| Crystal | Symmetry | Case | Functional | Remark | (0/-1) level's depth below the conduction band minimum [eV] |
|---|---|---|---|---|---|
| rhombohedral Te | R-3 | substitutional N atom (N(Te)) | ML-HSE06 | further charges may be stable | 0.82 |